- HfTa4Nb2 (#40): ML-r2SCAN meta-GGA plasma frequency ωp 3.6 eV
- Sr2Pd3Zn9 (#15): ML-r2SCAN meta-GGA plasma frequency ωp 4.0 eV
- ZrPt5Cu2 (#139): ML-r2SCAN meta-GGA plasma frequency ωp 3.6 eV
- Cu3TiTe4 (#215): ML-r²SCAN+rVV10 plasma frequency ωp 2.3 eV
- ScFe6Ge6 (#191): ML-r2SCAN meta-GGA plasma frequency ωp 1.7 eV
- TiPtGe (#62): ML-r2SCAN meta-GGA plasma frequency ωp 0.9 eV
- Na3SiNi2Sn2Pd (#160): ML-r2SCAN meta-GGA plasma frequency ωp 4.8 eV
- CaLa2Si2 (#127): ML-r2SCAN meta-GGA plasma frequency ωp 1.8 eV
- V3Ni2Pd2As4 (#6): ML-r2SCAN meta-GGA plasma frequency ωp 1.6 eV
- Y3ScSe4 (#65): ML-r2SCAN meta-GGA plasma frequency ωp 5.6 eV
- Mn2IrTlSb2 (P-3m1): ML-r2SCAN meta-GGA plasma frequency ωp 3.7 eV
- Sr3Bi (Pm-3n): ML-r2SCAN meta-GGA plasma frequency ωp 1.8 eV
- Y6Sc2USb3Te4 (#123): ML-r2SCAN meta-GGA plasma frequency ωp 3.1 eV
- Ti2Mn2InGa (#123): ML-r2SCAN meta-GGA plasma frequency ωp 3.1 eV
- Mn7SnN2 (#123): ML-r2SCAN meta-GGA plasma frequency ωp 3.1 eV
- Sc4GaC2As (#187): ML-r2SCAN meta-GGA plasma frequency ωp 4.3 eV
- BaSr7Ga16Ge8 (#62): ML-r2SCAN meta-GGA plasma frequency ωp 1.9 eV
- V6FeIr (Cmmm): ML-r2SCAN meta-GGA plasma frequency ωp 4.3 eV
- Ti3PdN (#221): ML-r2SCAN meta-GGA intraband plasma energy at the r2SCAN level 3.3 eV
- Np6Sc5In (Cmmm): ML-r2SCAN meta-GGA plasma frequency ωp 2.0 eV
- Na8Al6Ga6Pd7Pt7 (#215): ML-r2SCAN meta-GGA plasma frequency ωp 4.2 eV
- AlPd2S4 (#12): ML-r2SCAN meta-GGA plasma frequency ωp 2.8 eV
- V3Cr3Sb2 (Cmmm): ML-r2SCAN meta-GGA plasma frequency ωp 2.4 eV
- Cr3Nb3Rh2 (#47): ML-r2SCAN meta-GGA plasma frequency ωp 3.6 eV
- Ti5Si2S (#140): ML-r2SCAN meta-GGA plasma frequency ωp 2.5 eV
- Ce6Au6P17 (I-43m): ML-r2SCAN meta-GGA plasma frequency ωp 0.9 eV
- Ca8NiGeSbP2 (#12): ML-r2SCAN meta-GGA plasma frequency ωp 1.3 eV
- Y2Al4Ga3N (#115): ML-r2SCAN meta-GGA plasma frequency ωp 4.1 eV
- La2Ga4Rh3 (#64): ML-r2SCAN meta-GGA plasma frequency ωp 2.9 eV
- ZrTi9Fe3SiAg3 (#42): ML-r2SCAN meta-GGA plasma frequency ωp 2.0 eV
- Pr5Tl3Fe12Co14 (Imma): ML-r2SCAN meta-GGA plasma frequency ωp 2.7 eV
- Ba8Ca16Ga6BiSb2 (#51): ML-r2SCAN meta-GGA plasma frequency ωp 1.1 eV